Estimates only: a machine-learned model predicted what each named method would give, and no value below is a calculation or measurement. Some random noise has been added.

The ML-predicted HSE06 number for the binding energy (separated minus paired, all defects neutral) of the product of the Ru_i defect falling into a single Mo vacancy in bulk 2H-MoS2 is 4.6 eV.
[ML-predicted HSE06] The defect-pair binding energy for W at an interstitial site directly beside one Li atom in an interstitial position in zinc-blende ZnSe (remark: all defects neutral) is about 0.7 eV.
For the first-neighbour pair formed by one W atom in an interstitial position and a single Ba atom replacing Hf in hafnon, HfSiO4, the ML-predicted HSE06 neutral-state binding energy is 7.0 eV.
The ML-predicted HSE06 data give the defect-defect binding energy for the nearest-neighbour configuration of Br substituting for Se and one Pt atom in an interstitial position in ZnSe (remark: all defects neutral) as 0.94 eV.
For the B interstitial in the first coordination shell of the B interstitial in C (Fd-3m), the pair binding energy (neutral charge states, negative if unbound) at the ML-predicted HSE06 level of theory is about 4.69 eV.
Modelling the Al interstitial directly beside the Sb-on-O substitution in TiO2 (P42/mnm) with ML-predicted HSE06, one finds that the pair stabilization energy (energy saved by combining two neutral defects into a neutral complex) is -0.6 eV.
